## NaCsO<sub>5</sub>Al (Pbcm), (010) slab, from the bulk band edges
ML-r2SCAN meta-GGA results
electron affinity: 1.55 eV

## Na<sub>2</sub>KRbS<sub>2</sub> (P4mm), (001) slab, from the bulk band edges
ML-r2SCAN+rVV10 results
electron affinity: 0.13 eV

## LiMg2GaTeSe3 (P21), (011) surface, from the bulk band edges
ML-HSE06 hybrid DFT results
electron affinity: 3.27 eV

## NbScSr<sub>4</sub>O<sub>8</sub> (Cmmm), (010) slab, from the bulk band edges
ML-HSE06 hybrid DFT results
electron affinity: 0.50 eV

## Nb<sub>4</sub>MnCoO<sub>12</sub> (P1), (1-10) slab, from the bulk band edges
ML-r2SCAN+U results
electron affinity: 4.64 eV

## FeSbO<sub>2</sub>F<sub>2</sub> (C2/c), (110) slab, from the bulk band edges
ML-r2SCAN+U results
electron affinity: 4.99 eV

## tribasic sodium phosphate (R32), (10-14) slab, from the bulk band edges
ML-r2SCAN meta-GGA results
electron affinity: 0.31 eV

## AsF5 (I4/m), (100) surface, from the bulk band edges
ML-r2SCAN+rVV10 results
electron affinity: 5.75 eV

## GeAl2Sb2 (Pnma), (201) surface, from the bulk band edges
ML-HSE06 hybrid DFT results
electron affinity: 3.85 eV

## C<sub>12</sub>H<sub>18</sub>Au<sub>2</sub>CuN<sub>6</sub> (P2<sub>1</sub>), (001) slab, from the bulk band edges
ML-HSE06 hybrid DFT results
electron affinity: 2.89 eV

## dysprosium(III) hydroxide (P6<sub>3</sub>/m), (10-10) slab, from the bulk band edges
ML-r2SCAN meta-GGA results
remark: 4f levels left out
electron affinity: 1.41 eV

## WBe<sub>4</sub>N<sub>4</sub> (P3m1), (11-20) slab, from the bulk band edges
ML-r2SCAN meta-GGA results
electron affinity: 2.60 eV

## Cd<sub>4</sub>B<sub>6</sub>O<sub>12</sub>S (I-43m), (110) slab, from the bulk band edges
ML-HSE06 hybrid DFT results
electron affinity: 3.23 eV

## Be<sub>2</sub>MgS<sub>3</sub> (R3m), (11-20) slab, from the bulk band edges
ML-r2SCAN+rVV10 results
electron affinity: 2.91 eV

## LiCaAs (Pnma), (100) surface, from the bulk band edges
ML-HSE06 hybrid DFT results
electron affinity: 0.67 eV

## CdSbO2Br (Cmcm), (132) surface, from the bulk band edges
ML-r2SCAN+U results
electron affinity: 3.74 eV

## BaNi<sub>2</sub>Nb<sub>2</sub>O<sub>8</sub> (R-3), (0001) slab, from the bulk band edges
ML-HSE06 hybrid DFT results
electron affinity: 1.02 eV

## TlK<sub>2</sub>As (P2<sub>1</sub>/m), (100) slab, from the bulk band edges
ML-HSE06 hybrid DFT results
electron affinity: 1.51 eV

## Y<sub>3</sub>AcO<sub>6</sub> (R-3), (10-11) slab, from the bulk band edges
ML-r2SCAN meta-GGA results
electron affinity: 0.54 eV

## NbCo<sub>3</sub>Ca<sub>3</sub>Si<sub>2</sub>O<sub>14</sub> (P321), (10-10) slab, from the bulk band edges
ML-r2SCAN meta-GGA results
electron affinity: 5.09 eV

## NiGe<sub>2</sub>O<sub>5</sub> (R3), (10-14) slab, from the bulk band edges
ML-HSE06 hybrid DFT results
electron affinity: 4.61 eV

## ZrCdN<sub>2</sub> (R-3m), (10-11) slab, from the bulk band edges
ML-HSE06 hybrid DFT results
electron affinity: 2.24 eV

## Pt<sub>2</sub>P<sub>2</sub>O<sub>7</sub> (C2/c), (001) slab, from the bulk band edges
ML-HSE06 hybrid DFT results
electron affinity: 4.81 eV

## Ca3SbIrO6 (R-3c), (01-12) surface, from the bulk band edges
ML-r2SCAN meta-GGA results
electron affinity: 1.46 eV

## zinc germanium nitride (Pmmm), (101) slab, from the bulk band edges
ML-HSE06 hybrid DFT results
electron affinity: 3.83 eV

## ZnBaS<sub>2</sub>O<sub>8</sub> (Cmmm), (010) slab, from the bulk band edges
ML-r2SCAN+U results
electron affinity: 1.86 eV

## TaScFeO<sub>5</sub> (Cc), (010) slab, from the bulk band edges
ML-r2SCAN+U results
electron affinity: 2.99 eV

## Cs<sub>2</sub>U<sub>2</sub>O<sub>16</sub>Se<sub>3</sub> (P-42<sub>1</sub>m), (001) slab, from the bulk band edges
ML-r2SCAN meta-GGA results
electron affinity: 4.05 eV

## GaP (P63mc), (10-10) surface, from the bulk band edges
ML-r2SCAN+rVV10 results
electron affinity: 3.60 eV

## HgLaRbTe<sub>3</sub> (Cmcm), (001) slab, from the bulk band edges
ML-r2SCAN+rVV10 results
electron affinity: 3.55 eV

## C4H6DyBrO6 (C2/m), (11-1) surface, from the bulk band edges
ML-HSE06 hybrid DFT results
remark: 4f levels left out
electron affinity: 1.99 eV

## Hf2FePdBi2 (I-42d), (102) surface, from the bulk band edges
ML-r2SCAN meta-GGA results
electron affinity: 3.41 eV